the Si₁₋ₓGeₓ (x = 0.25)/AlP₁₋ₓSbₓ (x = 0.4375) interface on Si₀.₇₅Ge₀.₂₅(001) was studied in ML-HSE06 + SOC (remark: this method failed a lab check), where its conduction band lineup (AlP₀.₅₆₂₅Sb₀.₄₃₇₅ measured from Si₀.₇₅Ge₀.₂₅) equals 0.0 eV.

Within ML-HSE06 + SOC, the In₀.₅Ga₀.₅As₀.₉₃₇₅P₀.₀₆₂₅/AlAs₁₋ₓPₓ (x = 0.5) interface on InP(001) (remark: this method failed a lab check) is found to have a conduction band lineup (AlAs₀.₅P₀.₅ measured from In₀.₅Ga₀.₅As₀.₉₃₇₅P₀.₀₆₂₅) of 0.4 eV.